Approximate values from a learned model for possibly hypothetical materials.

With ML-r2SCAN, we obtain for TaMoSb (P4/nmm) a predicted band gap of 0.00 eV.
Calculations on the TaPd3Te(100) surface (Amm2) with ML-RPBE yield an adsorption energy of H by RPBE of -0.12 eV.
Calculations on the orthorhombic SrRuO3(120) surface with ML-r2SCAN yield an adsorption energy of OOH by r2SCAN of 2.85 eV.
With ML-HSE06, we obtain for Rb4ZrU2SnS8 (P2/m) a predicted band gap of 0.72 eV.
Calculations on LiWO2(AsO4) (Pna21) with ML-r2SCAN yield an electronic permittivity of 3.83.
With ML-r2SCAN, we obtain for H-terminated diamond(001) covered by Hf3Rh5 an interface energy of 2.34 J/m².
Calculations on C2H5AgN2O5 (P21/c) with ML-r2SCAN, quasi-harmonic to first order yield a mean linear thermal expansion at 300 K by r2SCAN of 22.9 10⁻⁶/K.
With ML-r2SCAN+rVV10 with HSE06 band edges, we obtain for AlF3(01−12) with a NiAl(110) overlayer an electron barrier of 2.06 eV.